A fitted model's guesses for real and hypothetical materials

ML-r²SCAN+rVV10 with HSE06 band edges gives tetragonal CoSn₂(100) on a cubic ZnSe(110) substrate (remark: this method failed a lab check) an n-SBH of 0.95 eV.

ML-r²SCAN+rVV10 with HSE06 band edges gives cubic MgPd(100) on a rhombohedral KDyS₂(101̄4) substrate (remark: this method failed a lab check; 4f levels left out) an n-SBH of 0.83 eV.

ML-r²SCAN+rVV10 with HSE06 band edges predicts that tetragonal CuMnAs(001) on a cubic RbCaF₃(100) substrate (remark: this method failed a lab check) has an n-SBH of 2.83 eV.

ML-r²SCAN+rVV10 with HSE06 band edges predicts that fcc Au(100) on an orthorhombic antiperovskite Sr₃SiO(010) substrate (remark: this method failed a lab check) has an n-SBH of 0.88 eV.

ML-r²SCAN+rVV10 with HSE06 band edges predicts that hexagonal Ti(101̄0) on a HgS₂(100) [I4/mcm] substrate (remark: this method failed a lab check) has an n-SBH of 0.53 eV.

ML-r²SCAN+rVV10 with HSE06 band edges predicts that rhombohedral LiPb(112̄0) on a monoclinic Y₂SiO₅(101̄) substrate (remark: this method failed a lab check) has an n-SBH of 1.64 eV.

ML-r²SCAN+rVV10 with HSE06 band edges gives Fm-3m TaC(100) on R-3 Te4O9(0001) (remark: this method failed a lab check) an n-SBH of 0.43 eV.

ML-r²SCAN+rVV10 with HSE06 band edges gives fcc Cu(100) on a monoclinic Ag₂SiS₃(001) substrate (remark: this method failed a lab check) an n-SBH of 0.92 eV.

ML-r²SCAN+rVV10 with HSE06 band edges gives Pm-3m LuMg(100) on P21/m In6S7(100) (remark: this method failed a lab check) an n-SBH of 0.01 eV.

ML-r²SCAN+rVV10 with HSE06 band edges gives bcc Nb(110) on a rhombohedral KPrO₂(101̄4) substrate (remark: this method failed a lab check; 4f levels left out) an n-SBH of 0.97 eV.

ML-r²SCAN+rVV10 with HSE06 band edges predicts that Fd-3m TiW(100) [bcc (100)] on P63mc AlN(11-20) (remark: this method failed a lab check) has an n-SBH of 2.46 eV.

ML-r²SCAN+rVV10 with HSE06 band edges gives cubic TiW(100) [bcc (100)] on a tetragonal Cu₂ZnGeS₄(103) substrate (remark: this method failed a lab check) an n-SBH of 0.86 eV.

ML-r²SCAN+rVV10 with HSE06 band edges gives bcc W(110) on a monoclinic Ag₂ZnSiO₄(010) substrate (remark: this method failed a lab check) an n-SBH of 0.12 eV.

ML-r²SCAN+rVV10 with HSE06 band edges gives Cmc21 MoP2(010) on F-43m CdSe(110) (remark: this method failed a lab check) an n-SBH of -0.05 eV.

ML-r²SCAN+rVV10 with HSE06 band edges predicts that Pnma NiSi(001) on Cmc21 Si2N2O(110), fit 2 (remark: this method failed a lab check) has an n-SBH of 3.76 eV.

ML-r²SCAN+rVV10 with HSE06 band edges gives Pm-3m ScPd3(110) on I4mm Pb2ZrTiO6(100) [perovskite (110)] (remark: this method failed a lab check) an n-SBH of 0.96 eV.

ML-r²SCAN+rVV10 with HSE06 band edges predicts that hexagonal LiPd(101̄1) on a zircon-type YVO₄(100) substrate (remark: this method failed a lab check) has an n-SBH of 0.34 eV.

ML-r²SCAN+rVV10 with HSE06 band edges predicts that cubic NiAl(110) on a tetragonal Zr₃GeO₈(101) substrate (remark: this method failed a lab check) has an n-SBH of 1.65 eV.

ML-r²SCAN+rVV10 with HSE06 band edges gives I4/mmm In(001) on P4/mmm Ca3BN3(110) (remark: this method failed a lab check) an n-SBH of 0.31 eV.

ML-r²SCAN+rVV10 with HSE06 band edges predicts that tetragonal WSi₂(110) on a tetragonal MgAs₄(100) substrate (remark: this method failed a lab check) has an n-SBH of 0.92 eV.

ML-r²SCAN+rVV10 with HSE06 band edges predicts that MAX-phase V₂GaC(0001) on a cubic GaP(100) substrate (remark: this method failed a lab check) has an n-SBH of 1.51 eV.

ML-r²SCAN+rVV10 with HSE06 band edges predicts that P63/mmc Mg(0001) on P-3m1 SnS2(0001) (remark: this method failed a lab check) has an n-SBH of 0.50 eV.

ML-r²SCAN+rVV10 with HSE06 band edges gives orthorhombic HfSi(110) on a tetragonal Sr₄As₂O(001) substrate (remark: this method failed a lab check) an n-SBH of 0.56 eV.

ML-r²SCAN+rVV10 with HSE06 band edges gives tetragonal WSi₂(001) on a tetragonal CuGaS₂(110) substrate (remark: this method failed a lab check) an n-SBH of 1.01 eV.